Surrogate-model predictions

compound & symmetry & case & theory & remark & result \\
\hline
diamond-cubic Ge & Fd-3m & nearest-neighbor pair of substitutional Te on the Ge sublattice and As at a Ge site & surrogate HSE06 & - & charge-neutral pair binding energy 0.29 eV \\
HfZrO4 & Pc & 1NN complex of Ga on the Hf sublattice with the Zn-on-Hf substitution, an ordered alloy & estimated HSE06 & - & complex binding energy with E_F at the host's own trapped hole's level 0.76 eV \\
BN & - & interstitial Cu in the +2 charge state, hexagonal & ML-estimated r2SCAN & - & migration barrier 0.28 eV \\
zinc-blende CdTe & - & Ge_Cd-N_Te complex & ML-predicted HSE06 & - & reaction energy gain for Ge_Cd(0) + N_Te(-1) → Ge_Cd–N_Te(-1) 0.4 eV \\
Au & - & substitutional Pd on the Au sublattice diffusing with a Au vacancy, fcc & ML-predicted r2SCAN & - & diffusion barrier 0.93 eV \\
cuprite Cu2O & - & N-on-O substitution with the Co_i defect as its nearest neighbour & ML-predicted HSE06 & - & Fermi-level-dependent binding energy at mid-gap 0.96 eV \\
InP & F-43m & Al atom at an interstitial site with charge +3, zinc-blende & estimated r2SCAN & - & kinetic barrier to long-range diffusion 1.43 eV \\
silicon & - & single Cu interstitial and the As-on-Si substitution on neighbouring sites & surrogate HSE06 & - & binding energy (positive if they attract) (As_Si(+1) + Cu_i(0) → As_Si–Cu_i(+1)) 0.04 eV \\
CuAu-I ordered InGaAs2 & P-4m2 & C on As's site next to Nb on Ga's site, an ordered alloy & estimated HSE06 & - & binding energy (Fermi level at the conduction band's bottom) 0.22 eV \\
monoclinic HfO2 & - & complex of Ba on the Hf site and interstitial Fe & ML-estimated HSE06 & - & complex binding energy, Ba_Hf(-2) + Fe_i(+3) → Ba_Hf–Fe_i(+1) 2.07 eV \\
hafnon, HfSiO4 & - & Ta on Hf's site next to interstitial Cu & ML-predicted HSE06 & shallow levels aren't counted & thermodynamic +4/+3 level above the valence band 0.04 eV \\
wurtzite GaN & P63mc & Sn on the Ga sublattice and Se on the N sublattice on neighbouring sites & ML-HSE06 & - & binding energy for E_F pinned at the valence band's top -0.85 eV \\
rock-salt MgO & - & N_O substitutional defect directly beside Li substituting for Mg & ML-estimated HSE06 & - & fixed-charge binding energy (q = -2) -0.65 eV \\
α-quartz SiO2 & P3221 & beryllium on the silicon site paired with niobium substituting for silicon & ML-HSE06 & - & binding energy (positive if they attract) (between neutral defects) 4.28 eV \\
zinc-blende GaP & - & Li on Ga's site next to Si on Ga's site & estimated HSE06 & shallow levels aren't counted & transition level above valence band (0/-1) 0.28 eV \\
β-Si3N4 & - & B on Si's site next to C on N's site & ML-HSE06 & - & binding energy of the 0 complex 1.58 eV \\
bixbyite Y2O3 & - & Fe_Y-Na_Y pair & surrogate HSE06 & - & defect-pair binding energy for Fe_Y(+1) + Na_Y(-1) → Fe_Y–Na_Y(0) 1 eV \\
zinc-blende GaAs & - & Sn on Ga's site next to interstitial Li & surrogate HSE06 & - & energy gain upon Sn_Ga(+1) + Li_i(+1) → Sn_Ga–Li_i(+2) -0.32 eV \\
monoclinic ZrO2 & - & vacant Zr site in the first coordination shell of Li substituting for Zr & ML-estimated HSE06 & shallow levels aren't counted & energy of the -3/-5 transition above the valence band top 2.43 eV \\
wurtzite ZnO & - & In on Zn's site next to interstitial Fe & ML-estimated HSE06 & - & pair binding energy at total charge +1 -0.02 eV \\
α-Al2O3 & - & Ga on Al's site next to K on Al's site & surrogate HSE06 & - & binding energy (attraction positive) for Ga_Al(-2) + K_Al(-2) → Ga_Al–K_Al(-4) -1.09 eV \\
wurtzite AlN & P63mc & Fe on Al's site next to a vacancy of N & surrogate HSE06 & - & charge-conserving binding energy for Fe_Al(-1) + v_N(-1) → Fe_Al–v_N(-2) 1.5 eV \\
TiO2 & - & Lu_Ti bound to a nearest-neighbour Ti vacancy carrying total charge -5, rutile & surrogate r2SCAN & - & migration barrier 2.14 eV \\
bixbyite In2O3 & - & complex of Hf on the In site and Sc replacing an In atom & estimated HSE06 & - & binding energy (positive if they attract) (Hf_In(+1) + Sc_In(+1) → Hf_In–Sc_In(+2)) -0.15 eV \\
ceria (CeO2) & Fm-3m & Be substituting for Ce adjacent to a single C interstitial & surrogate HSE06 & - & binding energy in the neutral charge state 5.84 eV \\
2H-WS2 & - & one C atom in place of a host S atom and the F-on-S substitution on neighbouring sites & ML-predicted HSE06 & - & binding energy of the -1 complex 0.94 eV \\
alpha-quartz GeO2 & - & first-neighbour pair formed by substitutional Li on the Ge site and a single Ga atom replacing Ge & ML-HSE06 & - & complex binding energy for total charge -4 -2.02 eV \\
Y3Al5O12 & Ia-3d & interstitially diffusing Br, q = +1, garnet & ML-estimated HSE06 & - & migration enthalpy 1.14 eV \\
β-Ga2O3 & C2/m & Be_Ga-Sb_Ga complex & ML-HSE06 & - & E_B (neutral) 2.72 eV \\
zinc-blende ZnSe & - & nearest-neighbor pair of a Si atom occupying a Se site and In substituting for Zn & ML-HSE06 & shallow levels aren't counted & +1/0 charge-state transition energy above the VBM 0.63 eV \\
fluorite CaF2 & - & complex of indium replacing a calcium atom and a nickel atom occupying a calcium site & estimated HSE06 & - & energy lowering upon pairing, In_Ca(-1) + Ni_Ca(-2) → In_Ca–Ni_Ca(-3) 0.09 eV \\
4H-SiC & - & substitutional Te on the Si site and an extra Fe atom between lattice sites on neighbouring sites & ML-estimated HSE06 & - & binding energy (positive if they attract) (Te_Si(+2) + Fe_i(0) → Te_Si–Fe_i(+2)) 0.14 eV \\